Within ML-r2SCAN meta-GGA, Cu₁₂Mo₃O₁₆(SeO₄)₅ in Pm, no. 6 is found to have an electron effective mass m* of 5.3 m₀. Within ML-HSE06 hybrid DFT, Cs₂NbV₇Cu₃S₁₇ in Pm, no. 6 is found to have an estimated Eg of 0.40 eV. Within ML-r2SCAN meta-GGA, crystalline Ru3Ta on amorphous HfO2 (remark: a learned potential made the glass) is found to have a work of adhesion Wad for rigid separation of 2.64 J m-2. Within ML-r2SCAN+rVV10, CaI2 in P-3m1 (remark: without LO-TO splitting) is found to have a highest-frequency Γ mode without LO–TO splitting of 205 cm⁻¹. P42/mnm IrO2(110) on R-3m CsICl2(11-20) was studied in ML-r2SCAN+rVV10 with HSE06 band edges (remark: this method failed a lab check), where its Schottky barrier Φn equals 1.68 eV. Within ML-r2SCAN meta-GGA, the InZr₂SiN₅(101̄) surface in P2₁/c, no. 14 is found to have a surface energy σ of 1.46 J m-2. Within ML-r2SCAN meta-GGA, the ordered Cs₀.₅Rb₀.₅SnP(210) surface in Pmc2₁, no. 26 is found to have a valence band maximum below the vacuum level of 3.09 eV. LaGdEr₂Se₂O₄ in P3m1, no. 156 was studied in ML-r2SCAN meta-GGA, where its valence-band hole effective mass equals 0.83 m₀. V(Al) in Al₈In₄Ga₃N₁₅ in Pmn2₁, no. 31 was studied in ML-HSE06 hybrid DFT (remark: further charges may be stable), where its charge-state transition level (+1/0) referenced to the VBM equals 1.34 eV. Within ML-r2SCAN+rVV10, ordered BeZnTe₁.₅Se₀.₂₅S₀.₂₅ in Pmma, no. 51 (at 300 kelvin) is found to have a lattice thermal conductivity κl in the absence of isotopic disorder of 12.6 W m⁻¹ K⁻¹. glassy Al₁₂.₆Sn₁₀.₈Zr₈.₆Zn₅.₂O₆₂.₈ was studied in ML-r2SCAN+rVV10 (remark: a learned potential made the glass), where its energy of formation equals -2.67 eV per atom. the Hf₇Sn₈SiO₃₂(101) surface in Fmmm, no. 69 was studied in ML-r2SCAN meta-GGA, where its surface energy σ equals 1.39 J m-2. Within ML-r2SCAN meta-GGA, Ta10Nb8Al3W9 in Fm-3m is found to have a bulk modulus of 219 GPa. Within ML-r2SCAN meta-GGA, KPt₄As₃ in P4/mmm, no. 123 is found to have an enthalpy of formation of -0.38 eV per atom. Within ML-HSE06 + spin-orbit coupling, the Si₀.₂₁₈₇₅Ge₀.₇₅Sn₀.₀₃₁₂₅/Ge₀.₄₃₇₅Si₀.₅₆₂₅ interface grown on Si₀.₆₂₅Ge₀.₃₇₅(001) (remark: this method failed a lab check) is found to have a CBM of Si₀.₅₆₂₅Ge₀.₄₃₇₅ relative to Si₀.₂₁₈₇₅Ge₀.₇₅Sn₀.₀₃₁₂₅ of -0.14 eV. Within ML-RPBE, the Nb₃Ni₃C(100) surface in Fd3̄m, no. 227 is found to have a RPBE adsorption energy of H of -0.75 eV. Within ML-r2SCAN meta-GGA, the CuBe₂InS₄(114̄) surface in Cm, no. 8 is found to have a surface energy σ of 0.57 J m-2. Within ML-r2SCAN meta-GGA, Sc₄RuIr₃ in I4/mmm, no. 139 is found to have an ωp of 5.14 eV. Within ML-r2SCAN meta-GGA, glassy Si₂₈.₅Ta₃La₁.₇O₆₆.₉ (remark: a learned potential made the glass) is found to have an estimated bandgap with tail states of 4.43 eV. Sr(OH)F in Pnma was studied in ML-HSE06 hybrid DFT, where its optical dielectric constant equals 2.33. Within ML-r2SCAN meta-GGA, HfGe₇B₈W₆ in P4mm, no. 99 is found to have a shear modulus μ of 176 GPa. a magnesium bromide (0001) (P3̄m1)/SrMg₂Bi₂(101̄1) (P3̄m1) junction was studied in ML-r2SCAN+rVV10 with HSE06 band edges, where its VBM of MgBr₂ relative to SrMg₂Bi₂ equals -4.94 eV. the lead hafnate/LaY₀.₅Al₀.₅O₃ interface grown on BiScO₃(001) was studied in an ML model of a dielectric-dependent hybrid + spin-orbit coupling (remark: this method failed a lab check), where its VBM of PbHfO₃ relative to LaAl₀.₅Y₀.₅O₃ equals 0.82 eV. the Cd₀.₇₅Zn₀.₂₅S/GaSb₀.₈₇₅As₀.₁₂₅ interface grown on InP(001) was studied in ML-HSE06 + spin-orbit coupling (remark: this method failed a lab check), where its VBM of Zn₀.₂₅Cd₀.₇₅S relative to GaAs₀.₁₂₅Sb₀.₈₇₅ equals -2.01 eV.